Values estimated by a neural network for real and hypothetical materials.

We ran ML-r²SCAN on AuNNi2V (P4/mmm, tetragonal) and found that its imaginary part of the dielectric constant due to interband transitions at 1.25 eV is 27.8.

When NbRh2Ir (P4/mmm) is calculated with ML-r²SCAN, the imaginary part of the dielectric constant due to interband transitions at 1.25 eV is 39.2.

We ran ML-r²SCAN on AlRu3 (Pm-3n, cubic) and found that its imaginary part of the dielectric constant due to interband transitions at 1.25 eV is 54.4.

When InPd5Te2 (Fmm2, orthorhombic) is calculated with ML-r²SCAN, the imaginary part of the dielectric constant due to interband transitions at 1.25 eV is 33.9.

We ran ML-r²SCAN on Cu6GaO8 (Fm-3m, cubic) and found that its imaginary part of the dielectric constant due to interband transitions at 1.25 eV is 5.13.

When FeMn4Mo (F-43m, cubic) is calculated with ML-r²SCAN, the imaginary part of the dielectric constant due to interband transitions at 1.25 eV is 50.7.

We ran ML-r²SCAN on AlCoTc4 (Pm, monoclinic) and found that its imaginary part of the dielectric constant due to interband transitions at 1.25 eV is 53.6.

When AuMo2 (P63/mmc, hexagonal) is calculated with ML-r²SCAN, the imaginary part of the dielectric constant due to interband transitions at 1.25 eV is 44.1.

We ran ML-r²SCAN on Cu3Hf4Rh (Pmmm, orthorhombic) and found that its imaginary part of the dielectric constant due to interband transitions at 1.25 eV is 26.5.

We ran ML-r²SCAN on Pd2RhTa (Amm2, orthorhombic) and found that its imaginary part of the dielectric constant due to interband transitions at 1.25 eV is 31.8.

When Au6CuSr2 (P-3m1, trigonal) is calculated with ML-r²SCAN, the imaginary part of the dielectric constant due to interband transitions at 1.25 eV is 25.4.

We ran ML-r²SCAN on HfPd2Sn (Fm-3m, cubic) and found that its imaginary part of the dielectric constant due to interband transitions at 1.25 eV is 21.5.